Surrogate-model predictions

1. R-3m CuCrO2(1-102) on I4/mcm TlSe(211): surrogate r2SCAN+rVV10 interface separation energy 0.77 J/m²
2. Sc(0001)–Al-terminated Ta2AlC(0001) (211 MAX structure) interface: surrogate r2SCAN+rVV10 (remark: this method has passed no lab check, and failed one on pairs that react) work of interfacial separation per unit area 3.11 J/m²
3. NaF(100) covered by RuAs2(101): surrogate r2SCAN+rVV10 interface separation energy 0.42 J/m²
4. P63mc MoN(10-10) on Pnnm OsP2(101): surrogate r2SCAN+rVV10 (remark: this method failed a lab check: work of separation) interface separation energy 3.24 J/m²